ML estimates:

1. Rb5Ni3F12 (P-62m, no. 189): ML-r²SCAN formation energy with SOC -2.6 eV per atom